# Surrogate-model predictions for real and hypothetical materials

an ML model of a learned potential run on melt-quenched amorphous Se₇₃Sb₂₇ finished: density (d) = 5.01 g/cm³
an ML model of a learned potential run on amorphous Si79Al12Y6La3 oxynitride with 6% N finished: density (d) = 2.61 g/cm³
an ML model of a learned potential run on melt-quenched amorphous S₇₈Te₂₂ finished: density (d) = 3.10 g/cm³
an ML model of a learned potential run on amorphous As19Sb10Te51Se20 finished: density (d) = 5.38 g/cm³